# Learned estimates of DFT results for possibly hypothetical materials (not first-principles results)

ML-r2SCAN run on 6H-SiC (0001)/V3Sn interface finished: interface energy = 1.63 J/m²
ML-r2SCAN run on 3C-SiC (100)/Nb6C5 interface finished: interface energy = 2.35 J/m²
ML-r2SCAN run on GaN (0001)/RhTe2 interface finished: interface energy = 1.40 J/m²
ML-r2SCAN run on ZnTe (110)/α-FeSi2 interface finished: interface energy = 1.87 J/m²
ML-r2SCAN run on TaS2 on InGaAs2(001) finished: interface energy = 0.39 J/m²
ML-r2SCAN run on In2AsP (001)/NbO interface finished: interface energy = -0.33 J/m²
ML-r2SCAN run on CdSe (0001)/Ir interface finished: interface energy = 1.60 J/m²
ML-r2SCAN run on ZnS (001)/YC2 interface finished: interface energy = -1.04 J/m²
ML-r2SCAN run on SiGe (100)/TiCr2 interface finished: interface energy = 0.23 J/m²
ML-r2SCAN run on PtSi on GaN(0001) finished: interface energy = 1.01 J/m²
ML-r2SCAN run on 6H-SiC (000-1)/Ca5Au2 interface finished: interface energy = 1.40 J/m²
ML-r2SCAN run on AlGaAs2 (001)/Zr5Si3 interface finished: interface energy = 0.22 J/m²